According to ML-r2SCAN+rVV10 with HSE06 band edges, Ru(0001) deposited on SnO2(100) has an electron barrier height of 0.1 eV. According to ML-HSE06 hybrid DFT, orthorhombic zinc tin chloride ZnSn2Cl6 [#71] has a predicted band gap E_g of 3.9 eV. At the ML-r2SCAN+rVV10 level, the (113) surface of CdSn4Ge3I16 [P2/m] shows an ionization potential (IP) of 5.9 eV. According to ML-r2SCAN meta-GGA, crystalline Ni3NbN4 on amorphous HfSiO4 (remark: a learned potential made the glass; this method failed a lab check) has an EWF of 4.5 eV. According to ML-r2SCAN+rVV10, rhombohedral sodium gadolinium bromide Na3GdBr6 [#148] (remark: without LO-TO splitting) has a highest-frequency Γ mode without LO–TO splitting of 202 cm^-1. According to ML-r2SCAN meta-GGA, amorphous Zr34Si29Ag29Ga8 oxide (remark: a learned potential made the glass) has an ε(0) of 14. At the ML-HSEsol level, tetragonal beryllium gallium sulfide BeGa2S4 [#122] shows a predicted band gap E_g of 3.6 eV. At the ML-r2SCAN meta-GGA level, the (101) surface of Li5AlIn2 [I4/mmm] shows a surface energy σ of 0.7 J m-2.